formula, symmetry, case, method, remark, result
Sr3AlP3, Cmce, "holmium atom occupying a strontium lattice site, Δμ at the growth limit of lowest defect ΔH_f", ML-r2SCAN+rVV10 with HSE06 band edges, further charges may be stable, defect formation energy at mid-gap 0.50 eV
RbK2AlP2, Ibam, Ba on Rb's site, "an ML model of the study of a defect (r2SCAN, against HSE06's band edges)", further charges may be stable, defect formation energy at mid-gap under the most favorable growth conditions 0.24 eV
La2GaAlO6, R-3, zinc atom occupying a lanthanum lattice site, "an ML model of the study of a defect (r2SCAN+rVV10, against HSE06's band edges, with one trapped carrier's self-interaction removed)", further charges may be stable, defect formation energy at mid-gap under the most favorable growth conditions 1.16 eV
AgZn2InS4, I-42m, "Ni on In's site, in the growth that favours it most", ML-r2SCAN with HSE06 band edges, further charges may be stable, defect formation energy at mid-gap 0.72 eV
ScNiBi, F-43m, "tellurium atom occupying a bismuth lattice site, Δμ at the growth limit of lowest defect ΔH_f", ML-r2SCAN with HSE06 band edges, further charges may be stable, defect formation energy at mid-gap 0.33 eV
GaAlP2, P-4m2, nickel interstitial defect, "an ML model of the study of a defect (r2SCAN, against HSE06's band edges)", further charges may be stable, defect formation energy at mid-gap under the most favorable growth conditions 1.69 eV
BaMgO2, Cmcm, "Cl on O's site, in the growth that favours it most", ML-r2SCAN with HSE06 band edges, further charges may be stable, defect formation energy at mid-gap 0.51 eV
BaMg4Au2O8, I4/mmm, "aluminum atom occupying a magnesium lattice site, Δμ at the growth limit of lowest defect ΔH_f", ML-r2SCAN with HSE06 band edges, further charges may be stable, defect formation energy at mid-gap 1.34 eV
molybdenum sulfoselenide, P-6m2, "rhenium atom occupying a molybdenum lattice site, Δμ at the growth limit of lowest defect ΔH_f", ML-r2SCAN+rVV10 with HSE06 band edges, further charges may be stable, defect formation energy at mid-gap 0.23 eV
double perovskite Ba2HoSbO6, -, "chromium atom occupying an antimony lattice site, Δμ at the growth limit of lowest defect ΔH_f", ML-r2SCAN with HSE06 band edges, further charges may be stable, defect formation energy at mid-gap 0.09 eV
SrLaAsSe, R3m, "rhenium atom occupying a strontium lattice site, Δμ at the growth limit of lowest defect ΔH_f", ML-r2SCAN+rVV10 with HSE06 band edges, further charges may be stable, defect formation energy at mid-gap 2.61 eV
zinc diphosphide, P21/c, magnesium interstitial defect, "an ML model of the study of a defect (r2SCAN, against HSE06's band edges)", further charges may be stable, defect formation energy at mid-gap under the most favorable growth conditions 2.41 eV
RbOCN, Pbcm, "interstitial O, in the growth that favours it most", ML-r2SCAN with HSE06 band edges, further charges may be stable, defect formation energy at mid-gap 2.76 eV
Ga3O3(PO4), R3m, "hydrogen interstitial defect, Δμ at the growth limit of lowest defect ΔH_f", ML-r2SCAN with HSE06 band edges, further charges may be stable, defect formation energy at mid-gap 0.48 eV
sodium lanthanum double tungstate, P2/c, "lanthanum antisite on the sodium site, Δμ at the growth limit of lowest defect ΔH_f", ML-r2SCAN with HSE06 band edges, further charges may be stable, defect formation energy at mid-gap -1.47 eV
Cu2Al2TeSe3, C2, "Si on Al's site, in the growth that favours it most", ML-r2SCAN with HSE06 band edges, further charges may be stable, defect formation energy at mid-gap 1.04 eV
BaCa7O8, Cm, O vacancy, "an ML model of the study of a defect (r2SCAN, against HSE06's band edges)", further charges may be stable, defect formation energy at mid-gap under the most favorable growth conditions -0.26 eV
AgNiSbS3, P212121, "Eu on Ag's site, in the growth that favours it most", ML-r2SCAN with HSE06 band edges, further charges may be stable, defect formation energy at mid-gap 1.12 eV
MgHgZn2S4, I-42m, "chlorine atom occupying a sulfur lattice site, Δμ at the growth limit of lowest defect ΔH_f", ML-r2SCAN with HSE06 band edges, further charges may be stable, defect formation energy at mid-gap 0.48 eV
AgHg2GaS4, I-4, "scandium atom occupying a sulfur lattice site, Δμ at the growth limit of lowest defect ΔH_f", ML-r2SCAN with HSE06 band edges, further charges may be stable, defect formation energy at mid-gap 2.62 eV
Ba2CaO3, P-3m1, cobalt interstitial defect, "an ML model of the study of a defect (r2SCAN, against HSE06's band edges)", further charges may be stable, defect formation energy at mid-gap under the most favorable growth conditions 1.52 eV
zinc pyrovanadate, C2/c, cobalt atom occupying a vanadium lattice site, "an ML model of the study of a defect (r2SCAN, against HSE06's band edges)", further charges may be stable, defect formation energy at mid-gap under the most favorable growth conditions 2.67 eV
Ca2BiInSe5, Cmc21, "bismuth vacancy, Δμ at the growth limit of lowest defect ΔH_f", ML-r2SCAN+rVV10 with HSE06 band edges, further charges may be stable, defect formation energy at mid-gap 1.04 eV
Sr3Ga3SbSi2O14, P321, "nitrogen atom occupying an oxygen lattice site, Δμ at the growth limit of lowest defect ΔH_f", ML-r2SCAN with HSE06 band edges, further charges may be stable, defect formation energy at mid-gap 3.10 eV
NaLuCd2Te4, Pm-3, cadmium vacancy, "an ML model of the study of a defect (r2SCAN, against HSE06's band edges)", further charges may be stable, defect formation energy at mid-gap under the most favorable growth conditions 0.55 eV
Na8PbO6, R-3, "cesium atom occupying a lead lattice site, Δμ at the growth limit of lowest defect ΔH_f", ML-r2SCAN with HSE06 band edges, further charges may be stable, defect formation energy at mid-gap 3.46 eV
BeCdSi2P4, I-4, "aluminum atom occupying a silicon lattice site, Δμ at the growth limit of lowest defect ΔH_f", ML-r2SCAN with HSE06 band edges, further charges may be stable, defect formation energy at mid-gap 0.21 eV
Cs9Al2GaAs6, I4/m, hydrogen interstitial defect, "an ML model of the study of a defect (r2SCAN+rVV10, against HSE06's band edges)", further charges may be stable, defect formation energy at mid-gap under the most favorable growth conditions 0.84 eV
tribarium silicate, I4/mcm, "lanthanum atom occupying a barium lattice site, Δμ at the growth limit of lowest defect ΔH_f", ML-r2SCAN with HSE06 band edges, further charges may be stable, defect formation energy at mid-gap -0.61 eV
FeSbSe, P21/c, "sulfur atom occupying a selenium lattice site, Δμ at the growth limit of lowest defect ΔH_f", ML-r2SCAN with HSE06 band edges, further charges may be stable, defect formation energy at mid-gap 0.18 eV
α-dipotassium ditelluride, -, "tellurium vacancy, Δμ at the growth limit of lowest defect ΔH_f", ML-r2SCAN+rVV10 with HSE06 band edges, further charges may be stable, defect formation energy at mid-gap 0.31 eV